BN (boron nitride) (P63mc, #186), B-site Hf (Hf_B), growth conditions most conducive to defect formation / ML-r2SCAN with HSE06 band edges (remark: further charges may be stable) / defect formation enthalpy with the Fermi energy at midgap 5.84 eV
V2Pd3Se8 (Pbam, #55), Se interstitial (Se_i), growth conditions most conducive to defect formation / ML-r2SCAN with HSE06 band edges (remark: further charges may be stable) / defect formation enthalpy with the Fermi energy at midgap 1.23 eV
Ba2Ta2O7 (C2/m, #12), O-site Cl (Cl_O), growth conditions most conducive to defect formation / ML-r2SCAN with HSE06 band edges (remark: further charges may be stable) / defect formation enthalpy with the Fermi energy at midgap 0.74 eV
GeNb2O6 (C2/c, #15), Nb-site Os (Os_Nb) / an ML model of the study of a defect (r2SCAN, against HSE06's band edges) (remark: further charges may be stable) / E_form (mid-gap Fermi level, growth conditions favoring the defect) 1.00 eV
Al2GeSb2 (Pmm2), interstitial Al / an ML model of the study of a defect (r2SCAN+rVV10, against HSE06's band edges) (remark: further charges may be stable) / E_form (mid-gap Fermi level, growth conditions favoring the defect) 2.42 eV
Al2GeTe (I-42d, #122), Ge interstitial (Ge_i), growth conditions most conducive to defect formation / ML-r2SCAN+rVV10 with HSE06 band edges (remark: further charges may be stable) / defect formation enthalpy with the Fermi energy at midgap 2.97 eV
ScAl3C3 (P63/mmc, #194), interstitial H (H_i), growth conditions most conducive to defect formation / ML-r2SCAN with HSE06 band edges (remark: further charges may be stable) / defect formation enthalpy with the Fermi energy at midgap 1.00 eV
HgAl2Se2 (P-6m2, #187), Se interstitial (Se_i), growth conditions most conducive to defect formation / ML-r2SCAN+rVV10 with HSE06 band edges (remark: further charges may be stable) / defect formation enthalpy with the Fermi energy at midgap 1.65 eV
chalcopyrite BeGeP2, Ge-site Sb (Sb_Ge), growth conditions most conducive to defect formation / ML-r2SCAN with HSE06 band edges (remark: further charges may be stable) / defect formation enthalpy with the Fermi energy at midgap 1.13 eV
Mg4Bi2O (I4/mmm, #139), Mg-site Cu (Cu_Mg) / an ML model of the study of a defect (r2SCAN+rVV10, against HSE06's band edges) (remark: further charges may be stable) / E_form (mid-gap Fermi level, growth conditions favoring the defect) 0.77 eV
CaSi2O5 (Pbam, #55), O-site Cl (Cl_O), growth conditions most conducive to defect formation / ML-r2SCAN with HSE06 band edges (remark: further charges may be stable) / defect formation enthalpy with the Fermi energy at midgap 2.98 eV
TiS2 (titanium(IV) sulfide) (P-3m1, #164), S-site Se (Se_S), growth conditions most conducive to defect formation / ML-r2SCAN+rVV10 with HSE06 band edges (remark: further charges may be stable) / defect formation enthalpy with the Fermi energy at midgap 0.22 eV